Machine-learning estimates, not calculations

ML-estimated r²SCAN+rVV10 gives F-43m GaP(110) on Pnna SnWO4(010) a W_sep of 0.4 J/m^2. ML-estimated r²SCAN+rVV10 gives Mo(110) [Im-3m] on Li2PdO2(001) [Immm] (remark: this method failed a lab check: work of separation) a W_sep of 1.54 J/m^2. ML-estimated r²SCAN+rVV10 gives MoP(10-10) [P-6m2] on Na3OCl(100) [Pm-3m] (remark: this method failed a lab check: work of separation) a W_sep of 1.94 J/m^2. ML-estimated r²SCAN+rVV10 predicts that ErMg(111) [Pm-3m] on BaO(100) [Fm-3m] (remark: this method failed a lab check: work of separation) has a W_sep of 1.28 J/m^2. ML-estimated r²SCAN+rVV10 gives Gd2BiO2(001) [I4/mmm] on TaSi2(10-10) [P6422] a W_sep of 2.64 J/m^2. ML-estimated r²SCAN+rVV10 predicts that W2C(010) [Pbcn] on ScAl3(111) [Pm-3m] has a W_sep of 4.07 J/m^2. ML-estimated r²SCAN+rVV10 gives BaTiO3(110) [P4mm] on LiI(100) [Fm-3m] a W_sep of 0.69 J/m^2. ML-estimated r²SCAN+rVV10 gives KMgH3(100) [Pm-3m] on Sr2Ta2O7(010) [Cmcm] a W_sep of 0.41 J/m^2. ML-estimated r²SCAN+rVV10 gives Fm-3m Cu(100) on P6/mmm NbAu2(11-20) a W_sep of 3.7 J/m^2. ML-estimated r²SCAN+rVV10 predicts that MgTe2(100) [Pa-3] on Sc4C3(100) [I-43d] has a W_sep of 2.3 J/m^2. ML-estimated r²SCAN+rVV10 gives NbRh3(111) [Pm-3m] on NbTe2(20-1) [C2/m] a W_sep of 2.03 J/m^2. ML-estimated r²SCAN+rVV10 gives C2/c SrSiO3(10-1) on C2/m HgCdO2(100) a W_sep of 0.91 J/m^2. ML-estimated r²SCAN+rVV10 predicts that R-3m CsICl2(01-12) on P21/m V2O5(001) has a W_sep of 0.29 J/m^2. ML-estimated r²SCAN+rVV10 predicts that Fd-3m HfMo2(110) on Pm-3m ZrRu(110) has a W_sep of 4.21 J/m^2. ML-estimated r²SCAN+rVV10 predicts that ZrSi(111) [Cmcm] on Hf2S(10-12) [P63/mmc] has a W_sep of 2.97 J/m^2. ML-estimated r²SCAN+rVV10 gives NiMnSb(100) [F-43m] on MoO2(100) [P42/mnm] a W_sep of 1.75 J/m^2. ML-estimated r²SCAN+rVV10 predicts that R-3m Y2C(0001) on Pnma MoO3(100) (remark: this method failed a lab check: work of separation) has a W_sep of 4.13 J/m^2. ML-estimated r²SCAN+rVV10 predicts that Pnma SrHfO3(010) on Fm-3m BaO(100) has a W_sep of 2.7 J/m^2. ML-estimated r²SCAN+rVV10 predicts that TiRu(111) [Pm-3m] on KLaO2(10-14) [R-3m] (remark: this method failed a lab check: work of separation) has a W_sep of 1.57 J/m^2. ML-estimated r²SCAN+rVV10 gives P63/mcm Sc5Si3(0001) on Fm-3m Pd(111) a W_sep of 4.24 J/m^2. ML-estimated r²SCAN+rVV10 predicts that NbAs(001) [I41md] on Ru(0001) [P63/mmc] has a W_sep of 5.32 J/m^2. ML-estimated r²SCAN+rVV10 gives C2/c Cu6Sn5(001) on P4/mmm MnGa(001) a W_sep of 2.79 J/m^2. ML-estimated r²SCAN+rVV10 gives Pbcm PbO(100) on C2/m Al2O3(100) a W_sep of 0.4 J/m^2. ML-estimated r²SCAN+rVV10 predicts that Pd7Se4(100) [P21212] on Sr(0001) [P63/mmc] has a W_sep of 2.6 J/m^2. ML-estimated r²SCAN+rVV10 gives FeGa3(111) [P42/mnm] on CaMg2As2(0001) [P-3m1] a W_sep of 1.21 J/m^2. ML-estimated r²SCAN+rVV10 gives InP(111)B [F-43m] on CaCd2Sb2(0001) [P-3m1] a W_sep of 1.05 J/m^2. ML-estimated r²SCAN+rVV10 gives RuAl(111) [Pm-3m] on Ba2ZnBi2(011) [Ibam] (remark: this method failed a lab check: work of separation) a W_sep of 2.36 J/m^2. ML-estimated r²SCAN+rVV10 predicts that RbHoS2(10-11) [R-3m] on Bi2Te3(0001) [R-3m] has a W_sep of 0.22 J/m^2. ML-estimated r²SCAN+rVV10 predicts that PtS(101) [P42/mmc] on TiNiSn(110) [F-43m] has a W_sep of 2.49 J/m^2. ML-estimated r²SCAN+rVV10 gives a film of In(101) on Ni2B(112) (remark: this method has passed no lab check, and failed one on pairs that react) a W_sep of 2.63 J/m^2. ML-estimated r²SCAN+rVV10 predicts that Ti3Ge(101) [I-4] on Zr3AlN(001) [Cmcm] has a W_sep of 3.58 J/m^2. ML-estimated r²SCAN+rVV10 gives OsAl2(001) [I4/mmm] on MgTe2(100) [Pa-3] a W_sep of 1.34 J/m^2.